R-3 ZnTiO3(0001) on Pn-3m Ag2O(110) by ML-r²SCAN+rVV10 (remark: this method failed a lab check) → work of separation 1.34 J m-2
monolayer SnSe2 on TaN(110) by ML-r²SCAN+rVV10 → unrelaxed work of separation W<sub>sep</sub> 5.54 J m-2
AlWO<sub>4</sub>(20-1) grown on TeO<sub>2</sub>(101) by ML-r²SCAN+rVV10 with HSE06 band edges → valence band offset ΔE<sub>v</sub> (positive if lower in TeO<sub>2</sub>) 0.06 eV
Zn<sub>2</sub>TeO<sub>3</sub>I<sub>2</sub> (Pccn, no. 56), I vacancy hopping, ion charge: -1, path: the easiest by ML-HSE06 on a learned potential's paths → barrier height for migration 0.75 eV
LaGaO3/YAlO3 on SrTiO3(001) by an ML model of a dielectric-dependent hybrid + spin-orbit coupling (remark: this method failed a lab check) → valence band offset ΔE<sub>v</sub> (positive if lower in YAlO<sub>3</sub>) 0.12 eV
BScO<sub>3</sub> (Pnma, no. 62), interstitial Sc by ML-DFT-HSE06 (remark: further charges may be stable) → (0/-) acceptor level above the valence band 5.75 eV
Sc (P6/mmm, no. 191), dilute limit of Ga doping by ML-DFT-r2SCAN → enthalpy of solution from the pure element -1.28 eV
AlZn<sub>3</sub>PS<sub>3</sub> (Amm2, no. 38) by ML-r²SCAN+rVV10, averaged at 300 K → average hole effective mass 0.68 m₀
amorphous Si21Ge6Se55Te18 by ML-r²SCAN+rVV10 (remark: a learned potential made the glass) → formation energy per atom (E<sub>form</sub>) -0.25 eV atom⁻¹
Ga<sub>4</sub>AgCa (C2/m, no. 12) by ML-DFT-r2SCAN → estimated band gap 0.00 eV
amorphous Hf<sub>24</sub>Nb<sub>37</sub>S<sub>39</sub> by ML-r²SCAN+rVV10 (remark: a learned potential made the glass) → mass density 8.54 g/cm³
RhSbSe (P213) by ML-DFT-r2SCAN → valence-band hole effective mass 0.38 m₀
NaNbO<sub>3</sub>–Sr<sub>0.5</sub>Ba<sub>0.5</sub>TiO<sub>3</sub> heterointerface on a (001) SrZrO<sub>3</sub> substrate by an ML model of a dielectric-dependent hybrid + spin-orbit coupling (remark: this method failed a lab check) → conduction band offset ΔE<sub>c</sub> (positive if lower in NaNbO<sub>3</sub>) 0.24 eV
AuMgLiO (F-43m, no. 216) by ML-DFT-r2SCAN → bulk modulus B 92 GPa
CaF2 (Fm-3m), S on F's site by ML-r²SCAN with HSE06 band edges (remark: further charges may be stable) → (0/-) acceptor level above the valence band 4.78 eV
SrFeTiP<sub>3</sub>S<sub>12</sub> (R3c, no. 161) by ML-r²SCAN+U → bulk modulus B 27.2 GPa
(1 0 1) AlInMgS<sub>4</sub> surface (Imma, no. 74) by ML-DFT-r2SCAN → surface energy per unit area 0.61 J m-2
LuVO<sub>4</sub>(100)/cubic TaN(100) interface by ML-r²SCAN+rVV10 (remark: this method failed a lab check) → work of separation 1.74 J m-2
BaTiO3/Ba0.5Sr0.5Zr0.75Sn0.25O3 on YScO3(001) by an ML model of a dielectric-dependent hybrid + spin-orbit coupling (remark: this method failed a lab check) → conduction band offset ΔE<sub>c</sub> (positive if lower in BaTiO<sub>3</sub>) 2.02 eV
Zr8GeSi7 (P-1) by ML-r²SCAN, quasi-harmonic to first order → average linear CTE at room temperature (r2SCAN) 7.7 ×10⁻⁶ K⁻¹
CdSnPbSe3 (Immm) by ML-r²SCAN+rVV10 (remark: without LO-TO splitting) → maximum zone-center phonon frequency (no LO-TO splitting) 152 cm^-1
MgPb<sub>4</sub>Se<sub>5</sub> (R-3m, no. 166) by ML-r²SCAN+rVV10 → electron band mass 0.215 m₀
In<sub>2</sub>MgO<sub>4</sub> (R3m, no. 160) by ML-DFT-r2SCAN → static ε<sub>r</sub> 10.0
BL SbCl<sub>2</sub>Se<sub>3</sub> by ML-r²SCAN+rVV10 (remark: this method failed a lab check) → work of separation 0.255 J m-2